Surrogate-model predictions

[ML-predicted hybrid DFT (HSE06)] Si, Sn_Si-Pd_Si (remark: shallow levels aren't counted): (2+/1+) charge transition level above the VBM = 0.05 eV
[ML-estimated hybrid DFT (HSE06)] 4H-SiC (P63mc, hexagonal), complex formed by a vanadium atom occupying a C lattice site and a Pt atom occupying a C lattice site (remark: shallow levels aren't counted): (2+/1+) charge transition level above the VBM = 1.07 eV
[estimated hybrid DFT (HSE06)] alpha-SnO (P4/nmm, tetragonal), Cl_i-Al_Sn (remark: shallow levels aren't counted): (1+/0) charge transition level above the VBM = 0.04 eV
[ML-estimated hybrid DFT (HSE06)] InGaZnO4 (P2/m), P on Zn's site next to interstitial O, an ordered alloy: pair binding energy (positive = bound) for neutral defects = 2.34 eV
[surrogate hybrid DFT (HSE06)] β-Si3N4 (P63/m), Li on Si's site next to Nb on Si's site: pair binding energy (positive = bound) for (Li_Si–Nb_Si)[1−] formed from Li_Si[2−] + Nb_Si[1+] = 1.79 eV
[ML-hybrid DFT (HSE06)] low quartz (SiO2), Sr_Si-Mg_Si: pair binding energy (positive = bound) for (Mg_Si–Sr_Si)[2−] formed from Mg_Si[1−] + Sr_Si[1−] = 1.74 eV
[ML-hybrid DFT (HSE06)] ferroelectric orthorhombic HfO2, P_Hf-Al_Hf: pair binding energy (positive = bound) for Fermi level at the host's own trapped hole's level = 0.72 eV
[ML-hybrid DFT (HSE06)] rhombohedral AlLaO3, Mg_Al-Fe_Al: pair binding energy (positive = bound) for (Fe_Al–Mg_Al)[0] formed from Fe_Al[1+] + Mg_Al[1−] = 0.3 eV